Mg2Pd2Au3 in Cmmm, no. 65 was studied in ML-r²SCAN, where its predicted band-gap energy equals 0.00 eV.

K2HgCl4 in Cmmm, no. 65 was studied in ML-r2SCAN+rVV10, where its predicted band-gap energy equals 3.04 eV.

Ca2Ti3Sb4 in Ibam, no. 72 was studied in ML-r²SCAN, where its predicted band-gap energy equals 0.00 eV.

Within ML-vdW-DF3-opt2, V2Te in Fm-3, no. 202 is found to have a predicted band-gap energy of 0.00 eV.

Within ML-r²SCAN, ordered Mg1.5Zn0.5Rh in R-3c, no. 167 is found to have a predicted band-gap energy of 0.00 eV.

Within ML-r²SCAN, Ti5GaSb3 in Cmcm, no. 63 is found to have a predicted band-gap energy of 0.00 eV.

Ca4SiSb in P4/mmm, no. 123 was studied in ML-r²SCAN, where its predicted band-gap energy equals 0.00 eV.

Within ML-rev-vdW-DF2, Rb2NaSbF6 in Fm-3m, no. 225 is found to have a predicted band-gap energy of 4.21 eV.

Within ML-r²SCAN, Li2Ag2Sn3S8 in R-3m, no. 166 is found to have a predicted band-gap energy of 0.72 eV.

Within ML-r²SCAN, FeCoGe2 in P-31m, no. 162 is found to have a predicted band-gap energy of 0.00 eV.

Within ML-r2SCAN+U, CsMnMg2O8 in P-1, no. 2 is found to have a predicted band-gap energy of 0.67 eV.

YMnB2 in Pnma, no. 62 was studied in ML-r²SCAN, where its predicted band-gap energy equals 0.00 eV.